Estimated by a model fitted to DFT

## cubic FeNi3(111)/trigonal SrZn2As2(0001) interface
estimated r²SCAN+rVV10 results
remark: this method failed a lab check: work of separation
work of separation (WoS): 2.1 J m⁻²

## P-3m1 SiTe2(0001) on P63/mcm Hf5Ge3(10-11)
estimated r²SCAN+rVV10 results
work of separation (WoS): 2.4 J m⁻²

## SiC(110) [F-43m]/orthorhombic PtF4(110) interface
estimated r²SCAN+rVV10 results
work of separation (WoS): 2.6 J m⁻²

## cubic Ca(110)/orthorhombic SrHfO3(010) interface
estimated r²SCAN+rVV10 results
remark: this method failed a lab check: work of separation
work of separation (WoS): 1.4 J m⁻²